Estimates, from a fitted model

# ML-estimated incompressibility [GPa]; ML-estimated melting point [kelvin]; ML-estimated atomic volume [Å³ per atom]; ML-estimated formation energy [eV/atom]; ML-estimated thermal conductivity k [W/(m K)]
Nb3 O1 Si1 = 226 2219 14.40 -1.21 16.4
H5 O2 Si5 = 17.1 589 14.85 -0.52 6.0
Cl1 Cr1 Se1 [Pmmn] = 20.6 1119 21.6 -1.04 5.1
Cd0.9Zn0.1P2 = 56 1038 22.8 -0.22 3.44
Ce0.88Yb0.12O1.9 = 199 2700 13.39 -3.79 7.8
Ba3 O5 Zn2 = 87 1661 17.09 -2.50 1.64
Ta0.87W0.13 = 208 3057 17.77 -0.03 43.9
CuAu0.54Bi0.46 = 94 885 17.16 0.02 26.4
SmBPt3 = 180 1902 15.66 -0.87 27.0
BaMg3Cd9Se13 = 48.9 1403 27.9 -1.00 1.58
K2 O22 W7 = 103 1386 13.70 -2.21 3.59
Ag3 Bi1 Cd1 Se4 = 47.3 998 24.2 -0.29 0.264
SrVBiO5 = 49.6 1350 15.46 -2.41 1.74
Sc1.22Sb0.78Te3 [R-3m] = 36.5 1296 30.2 -0.86 1.15
Ho2 Mn4 O11 = 171 1925 10.81 -2.58 3.32
Al2 Ca1 In6 O8 = 90 1415 15.72 -2.10 3.30